- Pd2RhTa (space group P4/mmm, no. 123): ML-r²SCAN elastic constant (C13) 188 GPa
- Ta4Mn4Au (space group I4/mmm): ML-r²SCAN elastic constant (C13) 125 GPa
- O8Sc4Sr (space group P-1, no. 2): ML-r2SCAN+U elastic constant (C13) 67 GPa
- VWSi2 (space group P4/nmm): ML-r²SCAN elastic constant (C13) 142 GPa